Every entry in this file is a machine-learned estimate of what the listed functional would return, not a calculated or measured result. Some random noise has been added.

According to ML-HSE06, the binding energy for neutral defects (energy released on pairing) for a pair made of titanium replacing beryllium and a boron interstitial in wurtzite beryllium oxide equals about 0.51 eV.
The ML-HSE06 functional places the complex binding energy (positive = bound) for neutral defects for the La-Cu pair (La_Ge–Cu_i) in Ge at 1.84 eV.
When a complex of substitutional Ba and substitutional vanadium in α-germanium is treated with ML-HSE06, the association energy for neutral pair from neutral constituents (energy released on pairing) is 2.96 eV.
Result for Sb on the Si sublattice at the interface of Si(111) with an overlayer of NbAu₂ (remark: an idealized interface), ML-r2SCAN level, dopant segregation energy (positive if the dopant prefers the semiconductor interior to every interface site): about -0.77 eV.
We consider the dopant-decorated vacancy P2B2V in diamond cubic Si (Fd-3m), for which the ML-HSE06 total binding energy (energy released on assembling the neutral cluster from isolated neutral defects) is 4.74 eV.
Density functional theory with ML-r2SCAN puts the bulk-to-interface transfer energy (dopant energy at the best interface site minus that in the semiconductor) for one Sb atom in place of a host Si atom where RhGe meets SiGe(110) (remark: an idealized interface) at about -1.3 eV.
The work of separation (relaxed, with the impurity staying on whichever surface gives the lower energy) for the interface between Mg(0001) and β-YF3-structured YF₃(010) containing 6.3 C atoms per square nanometre (remark: this method failed a lab check: a work of adhesion's change between two substrates), according to ML-r2SCAN+rVV10, is about 0.3 J/m^2.
The pair binding energy (neutral pair from neutral constituents, > 0 is attractive) that ML-HSE06 assigns to the selenium–vacancy complex (Se_O–V_Ga) in beta-gallia is about 4.7 eV.
Based on ML-HSE06, the pair binding energy (neutral pair from neutral constituents, energy released on pairing) for Ag on Ge's site next to interstitial vanadium in zinc-blende SiGe (F-43m, an ordered alloy) is estimated at 1.9 eV.
